We used a machine-learned model to estimate what the named method would give for every value below; these are not calculations or measurements. Some random noise has been added.

At the surrogate r2SCAN level, the energy of segregation (dopant at the optimal interface site minus dopant in the semiconductor) for substitutional Mg on the Si site at the interface between Ti₃Pd₅ (relaxed from COD 1522190) and Si (110) (remark: an idealized interface) is -2.6 eV.
Entry for an extra Mn atom between lattice sites at the interface of SiGe (001) with an overlayer of Li (remark: an idealized interface): surrogate r2SCAN interfacial segregation energy = -0.73 eV.
Density functional theory with surrogate r2SCAN puts the dopant segregation energy (positive if the dopant prefers the semiconductor interior to every interface site) for interstitial B where Ga meets Si (001) (remark: an idealized interface) at about -3.4 eV.
For the segregation energy (best interface site versus semiconductor bulk, negative values favour pile-up) for Mn at an interstitial site sitting between the YGe (CrB type) film and the Si (110) surface (remark: an idealized interface), the surrogate r2SCAN value is about -3.1 eV.
